Compound & Symmetry & System & Method & Remark & Result \\
\hline
Sc$_{3}$Al$_{3}$Ga$_{3}$Ni$_{8}$W & Fmmm, no. 69 & - & ML-r²SCAN & - & estimated VBM–CBM gap 0.00 eV \\
64.5ZnO-29Al$_{2}$O$_{3}$-6.5CaO glass (mol%) & - & - & ML-r2SCAN with HSE06's shift & a learned potential made the glass; this method failed a lab check & estimated optical band gap (Tauc) 3.49 eV \\
Pd & Fm-3m & dilute Pt solute & ML-r²SCAN & - & heat of solution with respect to the pure elemental solute -0.10 eV \\
I4/mmm Pt2Si(100) on Fd-3m LaRh2(100) & - & - & ML-r2SCAN+rVV10 & this method failed a lab check & ideal work of separation 3.42 J/m^2 \\